Machine-learning estimates, not calculations

{"formula": "molybdenite (MoS2)", "sg": "P63/mmc", "case": "complex of a Mo vacancy and interstitial O", "xc": "ML-HSE06", "remark": "shallow levels aren't counted", "thermodynamic 0/-1 level above the valence band [eV]": 0.4}
{"formula": "bulk 2H-WS2", "case": "complex of Na at a W site and Ti in place of one W atom", "xc": "ML-HSE06", "remark": "shallow levels aren't counted", "position of the -1/-2 level above the VBM [eV]": 0.61}
{"formula": "wurtzite ZnO", "case": "Sn_Zn-Y_Zn complex", "xc": "estimated HSE06", "neutral-state association energy [eV]": -0.03}
{"formula": "beta-Ga2O3", "sg": "C2/m", "case": "vacancy on the Ga sublattice with the Ba_Ga substitutional defect as its nearest neighbour", "xc": "ML-estimated HSE06", "charge-conserving binding energy for Ba_Ga(-1) + v_Ga(+1) → Ba_Ga–v_Ga(0) [eV]": 2.19}
{"formula": "silicon", "case": "single Cl atom replacing Si adjacent to Sb occupying one Si site", "xc": "estimated HSE06", "binding energy in the neutral charge state [eV]": 1.23}
{"formula": "Hf0.5Zr0.5O2 in hafnia's polar orthorhombic form, with Hf and Zr in alternate (001) planes", "case": "nearest-neighbour configuration of the Ca-on-Hf substitution and a single Cr interstitial", "xc": "ML-HSE06", "remark": "shallow levels aren't counted", "transition level above valence band (+2/+1) [eV]": 1.67}
{"formula": "Al2O3", "sg": "R-3c", "case": "Mn(i) with charge +2, corundum", "xc": "estimated r2SCAN", "kinetic barrier to long-range diffusion [eV]": 3.55}
{"formula": "zinc-blende ZnTe", "case": "interstitially diffusing Ti in charge state 0", "xc": "ML-estimated HSE06", "energy barrier for diffusion (excluding formation) [eV]": 1.24}
{"formula": "zinc-blende SiGe", "sg": "F-43m", "case": "Ga on Si's site next to Li on Si's site, an ordered alloy", "xc": "ML-HSE06", "remark": "shallow levels aren't counted", "transition level above valence band (-2/-3) [eV]": 0.81}
{"formula": "hafnon, HfSiO4", "case": "Re on the Si sublattice in the first coordination shell of the P-on-Si substitution", "xc": "ML-HSE06", "binding energy for P_Si(+1) + Re_Si(+2) → P_Si–Re_Si(+3) [eV]": -0.61}
{"formula": "germanium", "case": "complex of the Bi_Ge substitutional defect and an extra O atom between lattice sites at nearest-neighbour separation", "xc": "surrogate HSE06", "complex binding energy for total charge +1 [eV]": 0.01}
{"formula": "BAs", "sg": "F-43m", "case": "interstitial N diffusion, zinc-blende, charge +3", "xc": "ML-estimated HSE06", "long-range migration barrier [eV]": 1.71}
{"formula": "monoclinic ZrO2", "sg": "P21/c", "case": "nearest-neighbour configuration of the Ba-on-Zr substitution and Sc substituting for Zr", "xc": "estimated HSE06", "binding energy (positive if they attract) (Fermi level at mid-gap) [eV]": -0.16}
{"formula": "fluorite CaF2", "case": "first-neighbour pair formed by the Ni_Ca substitutional defect and a single C interstitial", "xc": "ML-predicted HSE06", "stabilization energy of the pair in Ni_Ca(0) + C_i(+2) → Ni_Ca–C_i(+2) [eV]": 1.67}
{"formula": "3C-SiC", "case": "Sc occupying one C site with one Cl atom in place of a host C atom as its nearest neighbour", "xc": "estimated HSE06", "binding energy (positive if they attract) (Fermi level at the conduction band's bottom) [eV]": 0.9}
{"formula": "zircon-type ZrSiO4", "case": "vacant Si site and one Zn atom in place of a host Zr atom on neighbouring sites", "xc": "estimated HSE06", "remark": "shallow levels aren't counted", "+1/0 level below the conduction band minimum [eV]": 6.09}
{"formula": "zinc-blende GaAs", "case": "first-neighbour pair formed by the Mn_i defect and a single Be interstitial", "xc": "ML-predicted HSE06", "binding energy for all-neutral constituents [eV]": 0.68}
{"formula": "wurtzite GaN", "sg": "P63mc", "case": "vacancy of Ga next to interstitial vanadium (V, which isn't a vacancy)", "xc": "ML-HSE06", "remark": "shallow levels aren't counted", "double donor level (2+/+) above E_v [eV]": 0.72}
{"formula": "BN", "sg": "P63/mmc", "case": "diffusing I interstitials in the +1 charge state, hexagonal", "xc": "ML-HSE06", "migration enthalpy [eV]": 0.23}
{"formula": "zinc-blende ZnS", "case": "Sb atom at an interstitial site in charge state +1", "xc": "ML-HSE06", "migration barrier [eV]": 0.74}
{"formula": "monoclinic HfO2", "sg": "P21/c", "case": "Mo substituting for Hf beside Ba substituting for Hf", "xc": "ML-predicted HSE06", "binding energy evaluated at mid-gap [eV]": 1.06}
{"formula": "rutile GeO2", "case": "Cl replacing an O atom paired with Li on the Ge site", "xc": "ML-HSE06", "binding energy evaluated at the valence band's top [eV]": 1.11}
{"formula": "Si2N2O", "sg": "Cmc21", "case": "Be_Si substitution paired with F at an O site", "xc": "ML-estimated HSE06", "fixed-charge binding energy (q = +1) [eV]": 1.5}
{"formula": "wurtzite AlN", "case": "one Fe atom in place of a host Al atom and a single Be atom replacing Al side by side", "xc": "estimated HSE06", "remark": "shallow levels aren't counted", "+1/0 level below the conduction band minimum [eV]": 5.33}
{"formula": "ZnSe", "sg": "F-43m", "case": "interstitial W diffusion, zinc-blende, charge +4", "xc": "ML-r2SCAN", "kinetic barrier to long-range diffusion [eV]": 1.56}
{"formula": "anatase TiO2", "case": "Te_O substitution next to interstitial Li", "xc": "ML-estimated HSE06", "binding energy (positive if they attract) (Te_O(0) + Li_i(+1) → Te_O–Li_i(+1)) [eV]": 0.1}
{"formula": "cubic Sc2O3", "sg": "Ia-3", "case": "lithium interstitial beside a potassium interstitial", "xc": "surrogate HSE06", "remark": "shallow levels aren't counted", "+2/0 level relative to the VBM [eV]": 5.09}
{"formula": "zinc-blende InP", "case": "P at a site normally held by In with Y substituting for In as its nearest neighbour", "xc": "estimated HSE06", "association energy for P_In(+1) + Y_In(0) → P_In–Y_In(+1) [eV]": 0.18}
{"formula": "α-quartz SiO2", "case": "P on O's site next to interstitial O", "xc": "estimated HSE06", "binding energy for E_F pinned at mid-gap [eV]": 4.23}
{"formula": "hexagonal La2O3", "case": "Hf substituting for La in the first coordination shell of C at a site normally held by La", "xc": "surrogate HSE06", "remark": "shallow levels aren't counted", "E(+3/+2) − E_VBM [eV]": 0.49}
{"formula": "WSe2", "sg": "P63/mmc", "case": "Ni_i [+2], bulk 2H", "xc": "ML-r2SCAN", "migration barrier [eV]": 1.17}
{"formula": "alpha-SnO", "case": "Y on the Sn site next to an extra, interstitial Cu atom", "xc": "estimated HSE06", "pair binding energy (Y_Sn(+1) + Cu_i(+1) → Y_Sn–Cu_i(+2)) [eV]": -0.12}